Estimated by a model fitted to DFT

ZrO2 (P42/nmc), Na(i)(+1), tetragonal by ML-predicted r2SCAN => rate-limiting migration barrier 1.51 eV
α-quartz SiO2, single Zn atom replacing Si paired with Hf at a site normally held by Si at nearest-neighbour distance by ML-predicted HSE06 (remark: shallow levels aren't counted) => position of the -1/-2 level above the VBM 3.13 eV
HfSiO4 (I41/amd), Sn at a site normally held by Hf adjacent to W occupying one Si site by surrogate HSE06 => reaction energy gain for Sn_Hf(-2) + W_Si(-1) → Sn_Hf–W_Si(-3) 0.19 eV
crystalline InGaZnO4, with Ga and Zn ordered in rows, nearest-neighbor pair of a N_O substitution and a Ca atom occupying a Zn site by surrogate HSE06 => binding energy of the complex formed via Ca_Zn(0) + N_O(+5) → Ca_Zn–N_O(+5) -0.28 eV
molybdenite (MoS2) (P63/mmc), Se on the S sublattice with a single Mg atom replacing Mo as its nearest neighbour by surrogate HSE06 => equilibrium binding energy at mid-gap 0.06 eV
h-BN, H_i-Mn_i pair by estimated HSE06 (remark: shallow levels aren't counted) => location of ε(+1/0) above the valence band edge 3.34 eV
hexagonal La2O3, S on O's site next to interstitial O by estimated HSE06 (remark: shallow levels aren't counted) => thermodynamic charge transition level (+4/+2) from the valence band 1.76 eV
monoclinic HfO2 (P21/c), Hf monovacancy with an interstitial K atom as its nearest neighbour by ML-estimated HSE06 (remark: shallow levels aren't counted) => -1/-3 level relative to the VBM 1.91 eV
sapphire (Al2O3), P_Al substitution beside a Ga atom occupying an Al site by ML-HSE06 (remark: shallow levels aren't counted) => +2/0 charge-state transition energy above the VBM 4.83 eV
Hf0.5Zr0.5O2 in hafnia's polar orthorhombic form, with Hf and Zr in alternate (001) planes, Ba on Zr's site next to Si on Hf's site by estimated HSE06 => binding energy with the Fermi level at the host's own trapped hole's level 0.57 eV
rhombohedral LaAlO3, +6 state of the Se interstitial by surrogate r2SCAN => rate-limiting migration barrier 3.22 eV
rutile GeO2, S_O substitution next to an extra, interstitial N atom by ML-predicted HSE06 => defect-pair binding energy for S_O(0) + N_i(0) → S_O–N_i(0) 0 eV
ZnTe, Zn-site Ge with an adjacent Zn vacancy carrying total charge 0, zinc-blende by ML-r2SCAN => long-range migration barrier 1.61 eV
ZrSiO4, +5 state of the Nb interstitial, zircon-type by ML-estimated r2SCAN => hopping barrier for long-range diffusion 1.05 eV
bixbyite In2O3 (Ia-3), nearest-neighbor pair of an extra, interstitial O atom and a Li interstitial by estimated HSE06 => binding energy, neutral complex from neutral partners 0.45 eV
zinc-blende ZnS (F-43m), Ga_Zn-Na_Zn complex by ML-estimated HSE06 => binding energy (positive if they attract) (Fermi level at mid-gap) 0.54 eV
wurtzite GaN, Hf_Ga-O_N complex by ML-HSE06 (remark: shallow levels aren't counted) => transition level below conduction band (+2/0) 0.14 eV
AlN (P63mc), Br migration by the interstitial mechanism, wurtzite, charge +3 by ML-r2SCAN => rate-limiting migration barrier 2.03 eV
zinc-blende GaAs, S-on-As substitution paired with substitutional B on the Ga site at nearest-neighbour distance by ML-HSE06 => E_B (neutral) -0.27 eV
wurtzite BeO, nearest-neighbour configuration of O at an interstitial site and Hf on the Be sublattice by surrogate HSE06 (remark: shallow levels aren't counted) => transition level below conduction band (-3/-4) 0.14 eV
SnO (P4/nmm), interstitial As with charge +1, tetragonal by surrogate HSE06 => migration enthalpy 0.89 eV
germanium, interstitial Be with the Bi_Ge substitutional defect as its nearest neighbour by surrogate HSE06 => binding energy in the neutral charge state 0.44 eV
monoclinic Ga2O3, single Ca atom replacing Ga adjacent to one Br atom in place of a host O atom by ML-predicted HSE06 => defect-pair binding energy for Br_O(+1) + Ca_Ga(-1) → Br_O–Ca_Ga(0) 0.45 eV
bcc W, vacancy-assisted P on W sites (with V_W) by ML-predicted r2SCAN => migration barrier 1.92 eV
silicon, complex of S in place of one Si atom and a Li interstitial by surrogate HSE06 => equilibrium binding energy at the conduction band's bottom 0.78 eV
cubic Y2O3 (Ia-3), nearest-neighbor pair of Sn at an Y site and Se at an O site by estimated HSE06 (remark: shallow levels aren't counted) => E(-1/-2) − E_VBM 5.33 eV
3C-SiC, In(i)(+3) by ML-r2SCAN => kinetic barrier to long-range diffusion 3.19 eV
zinc-blende InP, Be_In-Ga_P complex by ML-HSE06 (remark: shallow levels aren't counted) => location of ε(+1/0) above the valence band edge 0.46 eV
rutile SnO2 (P42/mnm), complex of an In atom occupying a Sn site and Ni substituting for Sn by ML-predicted HSE06 (remark: shallow levels aren't counted) => +1/0 transition level relative to the CBM (downward) 2.51 eV
β-Si3N4, substitutional arsenic on the silicon sublattice paired with lanthanum in place of one silicon atom by ML-estimated HSE06 => binding energy of the +2 complex 0.06 eV
2H-WSe2 (P63/mmc), La-on-W substitution immediately neighbouring Si on the Se sublattice by surrogate HSE06 (remark: shallow levels aren't counted) => transition level for 0/-1 relative to the VBM 0.69 eV
sinoite (Si2N2O), substitutional In on the Si site as a nearest neighbour of a single F atom replacing N by estimated HSE06 => pair binding energy (F_N(+2) + In_Si(-1) → F_N–In_Si(+1)) 2.54 eV